Calculated results with some random noise added

crystal; space group; system; method; remark; result
wurtzite GaN; P63mc; Al on Ga's site next to Be on Ga's site; approximate HSE06 hybrid DFT; -; binding energy Eb for Fermi level at the valence band maximum (> 0 is attractive) -0.12 eV
argutite (GeO2); -; oxygen vacancy adjacent to a nitrogen atom occupying an oxygen lattice site; approximate HSE06 hybrid DFT; "N_O–v_O(+4) may not be converged; N_O(+5) can rearrange into a lower defect; N_O(+5) may not be converged; the host may rearrange around N_O(+5)"; binding energy Eb for Fermi level at the valence band maximum (> 0 is attractive) -0.93 eV
tetragonal SnO; -; nitrogen atom occupying an oxygen lattice site adjacent to a nitrogen atom occupying an oxygen lattice site; approximate HSE06 hybrid DFT; -; binding energy Eb for neutral pair from neutral constituents (> 0 is attractive) -0.74 eV
MgO; -; fluorine atom occupying an oxygen lattice site adjacent to a boron atom occupying a magnesium lattice site; approximate HSE06 hybrid DFT; B_Mg–F_O can rearrange into a lower defect; binding energy Eb for neutral pair from neutral constituents (> 0 is attractive) 1.25 eV
monoclinic ZrO2; P2_1/c; oxygen vacancy adjacent to a tantalum atom occupying a zirconium lattice site; approximate HSE06 hybrid DFT; -; E(+3/+2) - E_VBM 3.44 eV
cuprite Cu2O; -; zinc atom occupying a copper lattice site adjacent to a chlorine atom occupying an oxygen lattice site; approximate HSE06 hybrid DFT; -; binding energy Eb for neutral pair from neutral constituents (> 0 is attractive) 1.27 eV
anatase TiO2; I41/amd; N on O's site next to interstitial H; approximate HSE06 hybrid DFT; -; binding energy Eb for Fermi level at the conduction band minimum (> 0 is attractive) 0.71 eV
Si; -; substitutional nitrogen dopant adjacent to a substitutional gold dopant; approximate HSE06 hybrid DFT; -; binding energy Eb for Au_{Si}⁰ + N_{Si}⁺¹ → (Au_{Si}-N_{Si})⁺¹ (> 0 is attractive) 1.34 eV
ZnSe; -; V_{Se}-mediated Cl_{Se} diffusion, q = +3; approximate r2SCAN meta-GGA; The guest and the vacancy have formal charges of one sign, so they may repel, and be kept together only by the definition; migration barrier for 3D percolation 1.7 eV
4H-SiC; -; chlorine atom occupying a carbon lattice site adjacent to an arsenic atom occupying a silicon lattice site; approximate HSE06 hybrid DFT; -; binding energy Eb for As_{Si}⁺¹ + Cl_{C}⁺¹ → (As_{Si}-Cl_{C})⁺² (> 0 is attractive) 1.27 eV
GaSb; -; antimony vacancy adjacent to a zinc atom occupying a gallium lattice site; approximate HSE06 hybrid DFT; "the host may rearrange around Zn_Ga–v_Sb(-2); v_Sb(-1) can rearrange into a lower defect; v_Sb can rearrange into a lower defect"; binding energy Eb for Zn_{Ga}⁻¹ + V_{Sb}⁻¹ → (Zn_{Ga}-V_{Sb})⁻² (> 0 is attractive) -0.12 eV
HfO2; Pca2_1; oxygen divacancy; approximate HSE06 hybrid DFT; -; binding energy Eb for Fermi level at the host's own trapped hole's level (> 0 is attractive) -0.37 eV